Estimates, from a fitted model

Columns: ML-estimated highest zone-centre phonon frequency [cm^-1]; ML-estimated nanoindentation hardness [GPa]; ML-estimated Debye temperature [K]
HgBr0.95F0.05 | 244 0.287 110
NiAg(SSe4)2 | 380 1.71 180
CrCu(GeS3)2 | 447 3.62 300
Y0.84Ca0.16MnO3 | 664 14.1 550
Sr3Re3Zn6Sb10 | 231 3.30 220
K2CuGeO4 | 815 3.56 320
Nd0.1Zr1.9Sb [I4/mmm] | 253 5.8 260
K6C3I5O5 | 1521 0.93 150
CsAgN2 | 1525 1.42 150
Hf0.5Zr0.5SiO4 | 1029 17.3 650
HoTiSn | 224 3.39 260
V2GeO7 | 1024 6.5 440
Ti0.69Cr1.31NiS4 | 390 4.05 390
RbCa3O3 | 453 3.06 380
Mg0.994Cr1.62Al0.003O4.381 [Fd-3m] | 765 10.1 590
CsGePO [I4/mcm, tetragonal] | 773 3.76 200
Bi7O12 | 616 3.97 250
Sn21S8 [I4/m, tetragonal] | 220 1.16 190
MgInO3 | 637 8.2 520
HgS2O5 | 1137 1.72 190
BSF | 1348 2.78 220
As0.43P0.57 | 424 3.51 260
Ba3SiCl2 | 228 1.60 190
Sn5C4O | 806 9.0 330
Mg2ScFeO5 | 714 8.6 630
Ce4Cl5O2 | 402 2.77 240
molybdenum monocarbide | 591 23.0 760
Ta3Nb2Se11 [P21/c, monoclinic] | 293 2.85 200
Cu0.32Bi0.2Sc1.8Se3 | 284 2.92 250
Cs2ReBr6 | 234 0.86 110
CdHOF | 2084 2.20 300
KP3O8 [Cmcm, orthorhombic] | 1321 3.76 390